| crystal | symmetry | system | functional | remark | result |
|---|---|---|---|---|---|
| B2H4LiO5P | Cm | - | ML-r²SCAN + spin-orbit coupling | - | k-linear spin-splitting coefficient of the valence band 0.0526 eV Å |
| ZrIrCu | Pnma | - | ML-DFT-PBEsol | - | Fermi-level density of states 0.546 per eV per atom |
| Zr2AgAuP2 | P-6m2 | - | ML-r²SCAN+rVV10 | - | imaginary part of the interband dielectric function at 3 eV 13.6 |
| CaVF4 | C2/c | - | ML-r²SCAN+U+rVV10 | - | E(next same-spin CB) − E(lowest CB) 0.78 eV |
| Ba2ZnAs2(010) on an aluminum tetraoxycarbide (010) substrate | - | - | ML-r²SCAN+rVV10 | - | shortest film–substrate distance 2.54 angstrom |
| α-W(110)/disilicon dinitride oxide (110) interface | - | - | ML-r²SCAN+rVV10 with HSE06 band edges | this method failed a lab check | EF − Ev at the interface 3.12 eV |
| Ti4SnPd3 | P4/mmm | - | ML-DFT-r2SCAN | - | transverse elastic wave velocity vt 2.65 km s⁻¹ |
| BiAlF6 | R-3 | - | ML-DFT-HSE06 | - | index of refraction (n) 1.516 |
| K2BeF4 | Pnma | - | ML-DFT-r2SCAN | - | constant-volume specific heat capacity at 298 K 0.870 kJ/(kg K) |
| In2SbP | R3m | - | ML-r²SCAN+rVV10 | - | elastic stiffness constant C12 38 GPa |
| MnW3(PO4)6 | R3 | at 300 K | ML-r²SCAN+U | - | lattice part of the thermal conductivity along c 1.35 W/m·K |
| lithium gallium telluride | I-42d | - | ML-r²SCAN+rVV10 | - | vibrational free energy at 200 K 0.5 meV atom⁻¹ |
| Pt4InSn | P-4 | - | ML-DFT-r2SCAN | - | real part ε1 of the complex permittivity for 633 nm light -4.6 |
| amorphous Si62Nb38 oxide | - | - | ML-r²SCAN+rVV10 | a learned potential made the glass | average bond length d_avg 1.753 angstrom |
| Ra3MnTc2O9 | P-3m1 | at 300 K | ML-DFT-r2SCAN | - | wavenumber below which vibrational modes carry 50% of the heat current 55.4 1/cm |
| BaPdInGe2 | I4mm | - | ML-DFT-r2SCAN | - | energy width ΔE of the hyperbolic window 0.000 eV |